Machine-learning estimates, not calculations

formula & system & method & binding energy for E_F pinned at mid-gap [eV] \\
\hline
4H-SiC & Pd_Si-Sc_Si complex & surrogate HSE06 & -0.3 \\